Machine-learning estimates, not calculations

[ML-r²SCAN+rVV10] cubic InAs(110) with a cubic Fe(100) overlayer (remark: this method failed a lab check: work of separation): ideal work of separation = 2 J m-2
[ML-r²SCAN+rVV10] I4/mcm Fe2B(211) on I-42d ZnGeP2(110) (remark: this method failed a lab check: work of separation): ideal work of separation = 2.41 J m-2
[ML-r²SCAN+rVV10] cubic InP(110) with a monoclinic Nb6C5(110) overlayer (remark: this method failed a lab check: work of separation): ideal work of separation = 1.96 J m-2
[ML-r²SCAN+rVV10] tetragonal AgLaOS(001) with a W5Si3-type V5Si3(100) overlayer (remark: this method failed a lab check: work of separation): ideal work of separation = 2.88 J m-2
[ML-r²SCAN+rVV10] scheelite HfGeO4(001) with a cubic YSb(100) overlayer (remark: this method failed a lab check: work of separation): ideal work of separation = 0.78 J m-2
[ML-r²SCAN+rVV10] TiSi2(111) (Fddd) with a H-phase Ti2AlN(0001) overlayer: ideal work of separation = 3.94 J m-2
[ML-r²SCAN+rVV10] cubic VFeSb(100) with a tetragonal Sn(110) overlayer (remark: this method failed a lab check: work of separation): ideal work of separation = 2.23 J m-2
[ML-r²SCAN+rVV10] tetragonal Cu2ZnSiTe4(110) with a hexagonal NbN(10-12) overlayer (remark: this method failed a lab check: work of separation): ideal work of separation = 2.67 J m-2
[ML-r²SCAN+rVV10] Fm-3m Al(100) on Pnma Ir2Si(001): ideal work of separation = 3.95 J m-2
[ML-r²SCAN+rVV10] Fd-3m LiZn(111) on Pa-3 PdAs2(111): ideal work of separation = 2.26 J m-2
[ML-r²SCAN+rVV10] hexagonal BN(0001) with a hexagonal CdS(0001)B overlayer: ideal work of separation = 0.31 J m-2
[ML-r²SCAN+rVV10] orthorhombic HfSi2(010) with a cubic Cu3Au(100) overlayer: ideal work of separation = 4.34 J m-2
[ML-r²SCAN+rVV10] fcc Cu(111) with a tetragonal TiAlN2(110) [rock salt (100)] overlayer: ideal work of separation = 1.89 J m-2
[ML-r²SCAN+rVV10] rhombohedral KErTe2(10-14) with a tetragonal Ba2Nb5O9(001) overlayer (remark: this method failed a lab check: work of separation): ideal work of separation = 0.93 J m-2
[ML-r²SCAN+rVV10] rhombohedral SrSn2As2(0001) with a monoclinic CoGe(100) overlayer: ideal work of separation = 1.32 J m-2
[ML-r²SCAN+rVV10] cuprite Cu2O(111) with a trigonal TiTe2(0001) overlayer (remark: this method failed a lab check: work of separation): ideal work of separation = 0.81 J m-2
[ML-r²SCAN+rVV10] P-31m Ta2N(10-10) on R-3c InF3(10-14) (remark: this method failed a lab check: work of separation): ideal work of separation = 3.05 J m-2
[ML-r²SCAN+rVV10] cubic Fe(110) with a L12-ordered CuAu3(110) overlayer: ideal work of separation = 3.32 J m-2
[ML-r²SCAN+rVV10] tetragonal Ta5Ge3(101) with a face-centered cubic Al(111) overlayer: ideal work of separation = 2.82 J m-2
[ML-r²SCAN+rVV10] cubic Y2Ti2O7(110) with a cubic LaNi2(110) overlayer (remark: this method failed a lab check: work of separation): ideal work of separation = 1.51 J m-2
[ML-r²SCAN+rVV10] Pnma SrSnO3(001) on F-43m NbFeSb(110): ideal work of separation = 2.53 J m-2
[ML-r²SCAN+rVV10] Pd(001) on a ReB2(10−10) (rhenium diboride type) substrate (remark: this method has passed no lab check, and failed one on pairs that react): ideal work of separation = 4.78 J m-2
[ML-r²SCAN+rVV10] tetragonal AgAlSe2(101) with a tetragonal ZrAl3(001) overlayer (remark: this method failed a lab check: work of separation): ideal work of separation = 1.42 J m-2
[ML-r²SCAN+rVV10] orthorhombic FeSe2(101) with a tetragonal AgIn5Se8(001) overlayer: ideal work of separation = 0.61 J m-2
[ML-r²SCAN+rVV10] cubic BaF2(110) with a cubic HfO2(110) overlayer: ideal work of separation = 1.08 J m-2
[ML-r²SCAN+rVV10] CuPd(110) on a LiAlO2(100) (γ-LiAlO2 type) substrate (remark: this method failed a lab check: a work of adhesion's change between two substrates): ideal work of separation = 0.76 J m-2
[ML-r²SCAN+rVV10] Pnma NiSi(001) on P213 PtAl(110): ideal work of separation = 3.32 J m-2
[ML-r²SCAN+rVV10] tetragonal Ni3P(100) with an orthorhombic FeAl3Si2(001) overlayer: ideal work of separation = 3.94 J m-2
[ML-r²SCAN+rVV10] tetragonal Zr2Ni(110) with a B35 CoSn(0001) overlayer: ideal work of separation = 4.72 J m-2
[ML-r²SCAN+rVV10] cubic LuS(100) with a β-Ta2N(0001) overlayer: ideal work of separation = 2.83 J m-2
[ML-r²SCAN+rVV10] α-CaF2(110) with an orthorhombic ZrGe2(010) overlayer (remark: this method failed a lab check: work of separation): ideal work of separation = 0.94 J m-2
[ML-r²SCAN+rVV10] tetragonal Nb4O5(201) with an antifluorite Ir2P(111) overlayer: ideal work of separation = 2.43 J m-2